Neural-network predictions for known or invented materials (not first-principles results)

[ML-r2SCAN] Nb3AgO8 (No. 15): hole polaron effective mass = 10.3 m_e
[ML-r2SCAN+rVV10] Ba2RhSi (R3m): inverse volume compressibility = 19 GPa
[ML-r2SCAN] LaSr2AsO6 (No. 225), at 300 K: heat-capacity-weighted anharmonic phonon linewidth as a percentage of frequency = 4.38
[ML-r2SCAN+rVV10 shifted to the HSE06 gap] Sn2Ca6NBr (No. 225): refractive index n (λ → ∞) = 3.72
[ML-r2SCAN] Pt2MgSi2 (No. 139): solar absorptance of an opaque sample = 37.2 %
[ML-r2SCAN+rVV10] Cu(001) on Bi2O3(010) (bismite structure) (remark: this method failed a lab check): Wad (capped at 2γ_metal) = 0.86 J/m²
[ML-r2SCAN+rVV10] Na2CaNpCl8 (P2/m): energy of the next conduction band above the lowest one = 0.14 eV
[ML-r2SCAN] Sn2Sr3Si2 (No. 166): ΔEf with SOC = -0.57 eV atom⁻¹